Estimates, from a fitted model

Columns: ML-estimated elastic stiffness constant C44 [GPa]; ML-estimated formation enthalpy [eV/atom]
NaCl-type thulium phosphide | 49.2, -1.7
NaGaSe$_2$ (I$\bar{4}$2d) | 17.2, -1.0
Cr$_3$O | 94, -0.78
Te$_3$Sb$_7$ | 32.8, -0.09
Si$_3$P$_{0.7}$N$_{3.3}$ | 115, -1.1
Fe$_{0.89}$Ni$_{3.11}$ (Fm$\bar{3}$m) | 130, -0.10
NbSbV | 61, -0.30
Re$_{0.1}$Ru$_{0.9}$ | 198, -0.01